| crystal | space group | system | method | result |
|---|---|---|---|---|
| CuPd(110)/wurtzite-type BeO(10−10) stack | - | - | ML-r2SCAN+rVV10 with HSE06 band edges | barrier height Φ_Bn 5.64 eV |
| TcNd6O12 | R-3 | (11-20) surface plane | ML-r2SCAN | E_surf 1.02 J m-2 |